Approximate values: calculated results with some random noise added.

The upper bound on the migration barrier (in all three dimensions) that approximate r²SCAN assigns to Ti migration by the vacancy mechanism in HfO2 (Pca21, polar orthorhombic, on Hf's site, paired with a vacancy of Hf, charge -4) is 4.35 eV.
The approximate r²SCAN upper bound on the migration barrier (in all three dimensions) for interstitial K (K_i) diffusion in ordered ferroelectric Hf0.5Zr0.5O2 (Pc, no. 7, q = +1) is about 2.36 eV.
With the approximate r²SCAN functional, the upper bound on the migration barrier (in all three dimensions) for Zn-vacancy-assisted migration of Zn-site In in wurtzite ZnO (P63mc, no. 186, q = -1) works out to about 1.44 eV.
Here the upper bound on the migration barrier (within the (0 0 1) plane) for interstitial K (K_i) diffusion in ordered crystalline InGaZnO4 (P2/m, no. 10, q = +1) (remark: r2SCAN's barrier changed by -0.36 eV from the smaller supercell to the larger, so it may not be converged in the cell's size; In r2SCAN a form with the displaced host atom further from the guest, or the host further rearranged, lies up to 0.2 eV below the lowest compact form) is given by approximate r²SCAN as about 1.56 eV.
The approximate r²SCAN functional places the upper bound on the migration barrier (in all three dimensions) for Ga-vacancy-assisted migration of Ga-site Sn in β-Ga2O3 (C2/m, no. 12, q = -2) (remark: r2SCAN's barrier changed by -0.33 eV from the smaller supercell to the larger, so it may not be converged in the cell's size) at 4.2 eV.
For a system consisting of He migration by the interstitial mechanism in InGaZnO4 (P2/m, ordered crystalline, charge 0), the approximate r²SCAN upper bound on the migration barrier (in all three dimensions) is 2.84 eV.
Here the upper bound on the migration barrier (in all three dimensions) for Ga migration by the interstitial mechanism in ZrSiO4 (I41/amd, zircon-type, charge +1) is given by approximate r²SCAN as 1.6 eV.
The table lists the approximate r²SCAN upper bound on the migration barrier (within the (1 0 0) plane) for interstitial B (B_i) diffusion in monoclinic ZrO2 (P21/c, no. 14, q = +3) as 0.89 eV.
In the approximate r²SCAN description of interstitial Be (Be_i) diffusion in hexagonal La2O3 (P-3m1, no. 164, q = +2) (remark: The lowest form's or the saddle's largest moves, in the smaller cell and then in HSE06, add up to over 0.8 Å, so HSE06's value is less sure), the upper bound on the migration barrier (in all three dimensions) is 2.07 eV.
For the upper bound on the migration barrier (in all three dimensions) of Be-vacancy-assisted migration of Be-site Na in wurtzite BeO (P63mc, no. 186, q = -3) (remark: The guest and the vacancy have formal charges of one sign, so they may repel, and be kept together only by the definition), approximate r²SCAN yields 2.3 eV.
The approximate r²SCAN functional places the upper bound on the migration barrier (in all three dimensions) for Cl migration by the vacancy mechanism in ZrO2 (P21/c, monoclinic, on O's site, paired with a vacancy of O, charge +1) (remark: At the highest saddle the closed shell isn't the lowest electronic state) at 2.7 eV.
For a system consisting of interstitial Mg (Mg_i) diffusion in wurtzite AlN (P63mc, no. 186, q = +2), the approximate r²SCAN upper bound on the migration barrier (in all three dimensions) is about 1.79 eV.
Result for interstitial Ni (Ni_i) diffusion in orthorhombic Si2N2O (Cmc21, no. 36, q = 0), approximate r²SCAN level, upper bound on the migration barrier (within the (1 0 0) plane): 1.59 eV.
Evaluating the upper bound on the migration barrier (in all three dimensions) for Ti migration by the vacancy mechanism in ZnO (P63mc, wurtzite, on Zn's site, paired with a vacancy of Zn, charge 0) with approximate r²SCAN gives 1.95 eV.
Approximate r²SCAN upper bound on the migration barrier (in all three dimensions) for interstitial Au (Au_i) diffusion in β-Ga2O3 (C2/m, no. 12, q = +1): 2.9 eV.
If approximate r²SCAN is used for Ti-vacancy-assisted migration of Ti-site Pd in hcp Ti (P63/mmc, no. 194), the resulting upper bound on the migration barrier (in all three dimensions) is about 1.1 eV.
With exchange and correlation described by approximate r²SCAN, the upper bound on the migration barrier (in all three dimensions) for Sn-vacancy-assisted migration of Sn-site La in rutile SnO2 (P42/mnm, no. 136, q = -5) (remark: The guest and the vacancy have formal charges of one sign, so they may repel, and be kept together only by the definition) is 4.34 eV.
